{"compound": "U₂BiN₂", "space_group": "I4/mmm", "method": "ML-r²SCAN", "formation energy [eV/atom]": -1.4}
{"compound": "Ag₃ScYS₂Cl₅", "space_group": "R3̄m", "method": "ML-r2SCAN+D4", "formation energy [eV/atom]": -1.6}